{"compound": "Pb3W gate electrode on a-HfSiO4", "method": "ML-r²SCAN", "remark": "a learned potential made the glass; this method failed a lab check", "effective work function [eV]": 4.25}
{"compound": "Mg2GeSiAs4", "space_group": "I-4", "system": "aluminum on the germanium site (Al_Ge)", "method": "ML-r2SCAN+rVV10 with HSE06 band edges", "remark": "further charges may be stable", "transition level above valence band (0/-1) [eV]": 0.05}
{"compound": "MnS2O5", "space_group": "Pbcn", "system": "neutral Mn vacancy, Mn-rich", "method": "ML-r2SCAN+U", "defect formation energy [eV]": 5.30}
{"compound": "AlGaP (Al fraction 0.8125)/Al0.75Ga0.25As0.6875Sb0.3125 heterojunction on GaAs(001)", "method": "ML-HSE06 with spin–orbit coupling", "remark": "this method failed a lab check", "hole barrier from the first layer into the second [eV]": -0.97}
{"compound": "Ti5Ir4In", "space_group": "P4/mmm", "method": "ML-r²SCAN", "energy of formation [eV per atom]": -0.79}
{"compound": "NaHfZn2Ag4AuO11", "space_group": "P-1", "method": "ML-r²SCAN", "mean electron mass [electron masses]": 1.77}
{"compound": "fcc Al(111) contact to tetragonal SnO2(100)", "method": "ML-r2SCAN+rVV10 with HSE06 band edges", "remark": "this method failed a lab check", "electron barrier [eV]": -0.54}
{"compound": "a-B9Co49Ga25Hf17", "method": "ML-r²SCAN", "remark": "a learned potential made the glass", "density [g/cm³]": 10.05}